Surrogate-model predictions

## hexagonal Pd2Ge(11-21) grown on layered LiNbO2(0001)
surrogate r²SCAN+rVV10 results
remark: this method failed a lab check: work of separation
interfacial work of separation: 1.15 J m⁻²

## β-W(110) grown on cubic PbS(100)
surrogate r²SCAN+rVV10 results
remark: this method failed a lab check: work of separation
interfacial work of separation: 2.72 J m⁻²

## P-3m1 HfTe2(0001) on R-3m CdCl2(0001)
surrogate r²SCAN+rVV10 results
remark: this method failed a lab check: work of separation
interfacial work of separation: 0.26 J m⁻²

## cubic TiN(100) grown on hexagonal YCu5(10-10)
surrogate r²SCAN+rVV10 results
interfacial work of separation: 1.54 J m⁻²

## cubic RhSi(100) grown on tetragonal Hf2Si(211)
surrogate r²SCAN+rVV10 results
interfacial work of separation: 3.55 J m⁻²

## body-centered tetragonal In(001) grown on half-Heusler YNiSb(100)
surrogate r²SCAN+rVV10 results
remark: this method failed a lab check: work of separation
interfacial work of separation: 1.67 J m⁻²

## cubic TiN(100) grown on CsCl-type TmTl(100)
surrogate r²SCAN+rVV10 results
interfacial work of separation: 2.02 J m⁻²

## InSe(0001) (P63/mmc) grown on α-ThSiO4(100)
surrogate r²SCAN+rVV10 results
interfacial work of separation: 0.3 J m⁻²

## Fm-3m ZrC(100) on F-43m AgI(110)
surrogate r²SCAN+rVV10 results
remark: this method failed a lab check: work of separation
interfacial work of separation: 0.84 J m⁻²

## half-Heusler NbFeSb(110) grown on cubic PbS(110)
surrogate r²SCAN+rVV10 results
interfacial work of separation: 2.11 J m⁻²

## CuAu(101)–Si-ended Mo5Si3(110) interface
surrogate r²SCAN+rVV10 results
remark: this method has passed no lab check, and failed one on pairs that react
interfacial work of separation: 2.55 J m⁻²

## R-3c Ga2O3(01-12) on R-3c RhF3(01-12)
surrogate r²SCAN+rVV10 results
interfacial work of separation: 1.75 J m⁻²

## hexagonal NbSi2(0001) grown on trigonal GaPO4(0001)
surrogate r²SCAN+rVV10 results
remark: this method failed a lab check: work of separation
interfacial work of separation: 2.11 J m⁻²

## orthorhombic K2S3(100) grown on orthorhombic antiperovskite Sr3SiO(001)
surrogate r²SCAN+rVV10 results
interfacial work of separation: 1.55 J m⁻²

## orthorhombic PtGe2(110) grown on rock-salt NaI(100)
surrogate r²SCAN+rVV10 results
remark: this method failed a lab check: work of separation
interfacial work of separation: 0.23 J m⁻²

## hexagonal Sc2O2S(0001) grown on cubic InAs(110)
surrogate r²SCAN+rVV10 results
interfacial work of separation: 0.31 J m⁻²

## cubic C(110) grown on rhombohedral RbLaO2(10-14)
surrogate r²SCAN+rVV10 results
interfacial work of separation: 1.02 J m⁻²

## fcc Au(100) grown on hexagonal TaSi2(0001)
surrogate r²SCAN+rVV10 results
interfacial work of separation: 2.94 J m⁻²

## Pm-3n Mo3Si(100) on P42/ncm AuI(001)
surrogate r²SCAN+rVV10 results
remark: this method failed a lab check: work of separation
interfacial work of separation: 1.65 J m⁻²

## MAX-phase Ti2GaN(0001) grown on orthorhombic LiC(101)
surrogate r²SCAN+rVV10 results
remark: this method failed a lab check: work of separation
interfacial work of separation: 3.15 J m⁻²

## Im-3m Cs(100) on R-3m AgScO2(01-12)
surrogate r²SCAN+rVV10 results
remark: this method failed a lab check: work of separation
interfacial work of separation: 0.67 J m⁻²

## Im-3m K(111) on P63/mmc Dy(10-11)
surrogate r²SCAN+rVV10 results
interfacial work of separation: 0.62 J m⁻²

## rhombohedral B6As(10-11) grown on β-KBiS2(10-14)
surrogate r²SCAN+rVV10 results
interfacial work of separation: 1.06 J m⁻²

## L10 MnPt(001) grown on L21 Co2MnAl(100)
surrogate r²SCAN+rVV10 results
interfacial work of separation: 5.11 J m⁻²